Estimated by a model fitted to DFT

| Compound | Symmetry | Case | Method | Result |
|---|---|---|---|---|
| wurtzite AlN | P63mc | In_Al-Mn_Al pair | ML-estimated HSE06 | reaction energy gain for In_Al(0) + Mn_Al(-1) → In_Al–Mn_Al(-1) -0.02 eV |
| 3C-SiC | - | Ru_Si-Se_Si complex | ML-HSE06 | reaction energy gain for Ru_Si(0) + Se_Si(+2) → Ru_Si–Se_Si(+2) 0.21 eV |